Task: estimate the ML-r2SCAN+rVV10 with HSE06 band edges result for a MoSi<sub>2</sub>(001) (I4/mmm) contact on Ga<sub>2</sub>AsP(100) (P-4m2) [zincblende (110)] (remark: this method failed a lab check).
Answer: electron barrier 1.1 eV

Task: estimate the ML-r2SCAN result for Si(111) covered by Ca<sub>5</sub>Sb<sub>3</sub>.
Answer: interface energy 0.5 J/m²

Task: estimate the ML-r2SCAN+rVV10 result for the V<sub>Te</sub><sup>×</sup> defect in Ca1 Sb1 Te2 Y1 Zn1 (space group R-3m) (Te-rich).
Answer: formation energy 3.7 eV

Task: estimate the ML-r2SCAN result for amorphous Fe68P22B10 (remark: a learned potential made the glass; the modulus is about 15% above a fully relaxed glass's).
Answer: Young's modulus 158 GPa